Calculated results with some random noise added

c-In2O3, In vacancy beside N replacing an O atom / approximate HSE06 / distance of the +4/+2 level below the conduction band: 1.93 eV
alpha-quartz SiO2, Al at a Si site next to an extra, interstitial Li atom / approximate HSE06 (remark: some electrons of Al_Si–Li_i(-2) may be the host's own) / depth of the 0/-2 level below the CBM: 0.15 eV
zinc-blende GaAs in F-43m, C on As's site next to Ga on As's site / approximate HSE06 / energy of the 0/-1 transition below the conduction band bottom: 0.98 eV
monoclinic HfO2, single S atom replacing O with Zr occupying one Hf site as its nearest neighbour / approximate HSE06 (remark: S_O–Zr_Hf(+6) has rearranged away from the named sites; S_O–Zr_Hf(+6) may not be converged) / depth of the +6/+4 level below the CBM: 4.86 eV